Estimates for ideal, clean interfaces

Formula	Functional	Remark	Work of separation [J/m²]
P21/m Nb2Se3(10-1) on P4/nmm BaHI(001)	ML-estimated r2SCAN+rVV10	this method failed a lab check: work of separation	0.26
film of cubic TbHg(100) on bcc K(100)	ML-estimated r2SCAN+rVV10	-	0.85